Neural-network predictions for real and hypothetical materials

## La3ReO8 in P21/c
ML-DFT (r2SCAN) results
m_e*: 3.3 m₀

## Pm-3m YAg(111) on P-62m CaP(10-10)
ML-r²SCAN+rVV10 with HSE06 band edges results
remark: this method failed a lab check
Schottky barrier to the conduction band: 0.26 eV

## SrGeP2 in I-42d, No. 122
ML-DFT (r2SCAN) results
optical dielectric constant calculated with r2SCAN: 9.1

## crystalline HfZrN2 gate electrode on a-Al2O3, with 2 O/nm² at the interface
ML-DFT (r2SCAN) results
remark: a learned potential made the glass; this method failed a lab check
metal gate effective work function: 3.90 eV

## Ta2Nb6Ni9Sn3W8 in R3m, (0001) surface
ML-RPBE results
adsorption energy of CO calculated with the RPBE functional: -1.75 eV

## ScAl3N4 in Cm, C on N's site
ML-hybrid DFT (HSE06) results
remark: further charges may be stable
(0/−) charge transition level above the VBM: 1.74 eV

## amorphous Lu52As42Fe6 oxynitride with 14% N
ML-DFT (r2SCAN) results
remark: a learned potential made the glass
static dielectric constant: 14.1

## ordered Cd0.25Zn0.75Se in P-4m2, No. 115
ML-r²SCAN+rVV10 results
hole effective mass m_h*: 0.71 m₀